Zr in Pt at 600 K
functional: ML-r²SCAN
free energy change per solute atom on segregation from the bulk to grain boundaries: -0.18 eV

Cs₂SnTe₄ (cesium tin telluride) in Pnma
functional: ML-r²SCAN
ΔEf: -0.76 eV/atom

amorphous Hf55Ta37W8 oxide
functional: ML-r2SCAN+rVV10
remark: a learned potential made the glass
modulus of elasticity: 110 GPa

GaAsF₆ in C2/m
functional: ML-r²SCAN
effective mass of electrons: 0.90 m₀

Nb(110) coating on scheelite-structured PbWO₄(001)
functional: ML-r2SCAN+rVV10
remark: this method failed a lab check
interfacial cleavage energy: 1.86 J m-2

MgZr2Cu3 in P-3m1
functional: ML-r²SCAN
ΔEf: -0.12 eV/atom

zirconium tungstomolybdate in P3m1
functional: ML-r²SCAN
electronic contribution to the dielectric constant from r2SCAN: 3.66

CuNiP₂O₇ in P-1, (11-1) surface plane
functional: ML-r2SCAN+U+rVV10
ionisation energy: 7.47 eV

elemental ruthenium in Fm-3m, dilute Ga impurity
functional: ML-r²SCAN
enthalpy of solution from the pure element: -0.33 eV

Si₆P₈Se₃ in P31m
functional: ML-r2SCAN+D4
incompressibility: 33.2 GPa

barium yttrium oxide in Pnma, (001) surface plane
functional: ML-r2SCAN+rVV10
ionisation energy: 4.94 eV

V2Mo3O8 in P-1
functional: ML-r²SCAN
incompressibility: 186 GPa

monolayer WSe2 on Zn(0001)
functional: ML-r2SCAN+rVV10 with HSE06 band edges
remark: this method failed a lab check
electron injection barrier: 0.72 eV

F-43m GaAs(100) on P4/nmm BaHCl(101), fit 4
functional: ML-r2SCAN+rVV10
remark: this method failed a lab check
work of separation (WoS): 0.75 J m-2

RbTe₂O₆ in P2₁/c
functional: ML-r²SCAN
incompressibility: 68 GPa

LaGeSbO₆ in P312
functional: ML-HSE
predicted Eg: 5.52 eV

Na₄Hg₃Zn₃Ge₂Se₁₂ in C2/c
functional: ML-r²SCAN
mean κ_lat at 300 K with no phonon–isotope scattering (r2SCAN phonon BTE): 0.37 W/m·K

tetragonal FeF₂(110)/hexagonal BN(0001) heterointerface
functional: ML-r2SCAN+rVV10 with HSE06 band edges
valence band lineup (FeF₂ measured from BN): 0.70 eV

potassium bismuthate in R-3c, lead incorporated on the bismuth sublattice (Pb_Bi)
functional: an ML model of the study of a defect (r2SCAN+rVV10, against HSE06's band edges)
remark: further charges may be stable
energy of formation of the defect with the Fermi energy at the gap centre, in the growth limit that favours it: 1.38 eV

HgCd₃Te₄ (mercury cadmium telluride) in Pmn2₁, tellurium-on-mercury antisite defect (Te_Hg)
functional: ML-HSE
remark: further charges may be stable
(1+/0) defect level above the top of the valence band: 0.28 eV

calcium hafnium oxide in P3m1, oxygen vacancy hopping, ion charge: -2, path: the easiest
functional: ML-r2SCAN on a learned potential's paths
migration barrier: 0.70 eV

intermetallic SrRhGa₂Bi₄ in P4/mmm
functional: ML-r²SCAN
ħω_p (r²SCAN): 4.28 eV

amorphous 83.1SiO₂-14.4MgO-2.6B₂O₃ (mol%)
functional: ML-r2SCAN+rVV10
remark: a learned potential made the glass
modulus of elasticity: 68 GPa

Sr₂AlVO₆ (strontium aluminum vanadium oxide) in P-1
functional: ML-r²SCAN
effective mass (holes): 2.11 m₀